Surrogate-model predictions for known or invented materials (not first-principles results)

ML-HSE06 + SOC run on In0.1875Al0.125Ga0.6875As/AlSb0.0625P0.9375 heterostructure, (001) orientation, at the in-plane lattice constant of GaAs (remark: this method failed a lab check) finished: VBO (In0.1875Al0.125Ga0.6875As − AlP0.9375Sb0.0625) = 0.66 eV
ML-r2SCAN+rVV10 run on film of V(110) on Ta-terminated TaB2(0001) (aluminium diboride structure) (remark: this method failed a lab check) finished: ideal work of separation (W_sep) = 5.53 J/m^2
ML-r2SCAN+rVV10 run on La3GaCrS7 (P63), (21-31) surface, from the bulk band edges finished: ionization potential (IP) = 4.40 eV
ML-r2SCAN with HSE06 band edges run on yttrium gallium sulfide (Y3GaS6) (Cmc21, no. 36), Zr(Y) defect (remark: further charges may be stable) finished: E(1+/0) - E_VBM = 2.50 eV
ML-r2SCAN+U run on manganese niobium oxide (MnNbO4) (P-1, no. 2) finished: conduction-band effective mass = 2.62 m_0
ML-r2SCAN+rVV10 with HSE06 band edges run on hexagonal CuAlO2(10-10) covered by cubic TaC(100), fit 3 (remark: this method failed a lab check) finished: φBn = 1.03 eV
ML-r2SCAN+rVV10 with HSE06 band edges run on cadmium beryllium selenide (Cd3BeSe4) (P-43m, no. 215), Sn(i) defect, under the most favorable growth conditions for the defect (remark: further charges may be stable) finished: defect formation enthalpy with the Fermi energy at midgap = 2.51 eV
ML-r²SCAN run on Nd4O4Se3 (Amm2, no. 38) finished: ε(0) = 21.6
ML-r2SCAN+rVV10 run on amorphous Si44Fe21Lu21B14 oxide (remark: a learned potential made the glass) finished: Young's modulus E = 71 GPa
ML-r²SCAN run on Ag3Pd on amorphous HfO2 (remark: a learned potential made the glass) finished: unrelaxed interfacial separation energy per unit area = 0.68 J/m^2
ML-r²SCAN run on Sc3TiGa4 (Pmma) finished: intraband plasma frequency = 2.72 eV
ML-r²SCAN run on Ta5GaB2 (I4/mcm), (102) surface finished: work function = 4.27 eV
ML-r2SCAN+rVV10 run on Ba3Sc2Ag6H3Se3Cl15 (P-1) finished: modulus of elasticity in shear = 10.7 GPa
ML-r²SCAN run on Ac3V2Bi3TeO16 (P63, no. 173) finished: electronic dielectric constant = 4.47
ML-HSE06 + SOC run on InP/AlAs heterostructure, (001) orientation, at the in-plane lattice constant of GaAs (remark: this method failed a lab check) finished: VBO (InP − AlAs) = 0.25 eV
ML-r2SCAN+U run on KMoO(PO4)Cl (R3) finished: modulus of elasticity in shear = 22.3 GPa
ML-HSE run on SrNiTePtO6 (I4/m, no. 87), F(O) defect (remark: further charges may be stable) finished: E(1+/0) - E_VBM = 1.66 eV
an ML model of a dielectric-dependent hybrid + SOC run on LaScO3/PbTiO3 heterostructure, (001) orientation, at the in-plane lattice constant of CaZrO3 (remark: this method failed a lab check) finished: VBO (LaScO3 − PbTiO3) = -1.13 eV
ML-HSE run on thallium potassium palladium fluoride (TlK2PdF5) (P1, no. 1), (100)-oriented surface, from the bulk band edges finished: ionization potential (IP) = 5.90 eV
ML-r²SCAN run on ZnSi3ON4 (C2/m, no. 12) finished: r2SCAN-BTE orientationally averaged lattice thermal conductivity at 300 K in the isotopically pure limit = 19.8 W/m·K
ML-r2SCAN with HSE06's shift run on amorphous Al36Hf20Ti12Te32 (remark: a learned potential made the glass; this method failed a lab check) finished: predicted Eg (Tauc) = 2.06 eV
ML-r2SCAN+rVV10 run on amorphous Ge21Se32Te47 (remark: a learned potential made the glass) finished: Young's modulus E = 17.1 GPa
ML-r²SCAN run on ScSi3Ge3 (R-3m) finished: modulus of elasticity in shear = 55 GPa
ML-r2SCAN+U+rVV10 run on Co9Zr3Si16B2O50 (P-1) finished: bulk modulus B = 68 GPa